Estimates, from a fitted model

Columns: ML-estimated thermal conductivity [W m⁻¹ K⁻¹]; ML-estimated Debye temperature θ_D [kelvin]; ML-estimated formation enthalpy [eV/atom]; ML-estimated bulk modulus K [gigapascals]; ML-estimated volume per atom [Å³]
Cl1 I1 Sr1: 0.84 182 -2.4 31 32.1
YbZn2Bi2: 1.92 164 -0.41 46 27.3
Be2 I7 Tb1: 0.70 122 -1.0 13 37.5
CrGe2: 3.87 467 -0.04 120 14.39
CeSSbP2: 1.69 268 -1.1 61 22.9
Ni1.88Fe0.12MnIn: 30.6 268 -0.22 120 13.98
B₀.₁Ga₀.₉P (F4̄3m, no. 216): 19.4 453 -0.46 90 19.37
Cu2 Ge1 S4 Sn1: 1.32 296 -0.43 60 20.4
Nb0.91Hf0.09As: 5.6 431 -0.76 170 17.48
K9 Sb1 Te6 (I4/mcm, no. 140): 0.66 146 -1.0 15 39.9
FeSbAs: 6.3 422 -0.18 100 17.63
Cs2Mn4GeTe4Se3: 0.73 161 -0.77 23 32.2
Bi1 F8 Gd1 Li2: 1.42 328 -3.3 73 12.62
CrHg6As4Cl6: 0.64 155 -0.59 34 25.0
Sb6 Si1 Tb4 Te13: 0.58 182 -0.72 37 31.1
Ce1 P1 S1 Se2: 1.13 223 -1.3 44 24.9
As3 Ni1: 16.2 328 -0.19 110 17.59
Cu3NbS1.91Se2.09: 2.90 265 -0.64 42 21.3
Ga3 O6 Pr1: 4.56 468 -2.6 140 12.21
Ag3BiSe4: 0.70 146 -0.18 50 23.9
BaH4SO6: 1.08 292 -1.8 34 11.44
Cr1 Ge1 S3: 3.58 293 -0.69 40 19.46
Ag1 Hf1 Si1: 12.9 344 -0.52 140 17.08
BeGeP2: 56 554 -0.36 90 17.40